{"compound": "F1 H1 I1 Ti1", "space_group": "R3m", "method": "ML-r²SCAN+rVV10", "density [g/cc]": 4.77}
{"compound": "B1 Rh2 Zn2", "space_group": "P3m1", "method": "ML-r2SCAN", "density [g/cc]": 9.1}
{"compound": "Li1 Sb1 Zn1", "space_group": "P6_3/mmc", "method": "ML-r2SCAN", "density [g/cc]": 4.99}
{"compound": "Au2 Cu1 Sb3", "space_group": "Cc", "method": "ML-r²SCAN+rVV10", "density [g/cc]": 9.9}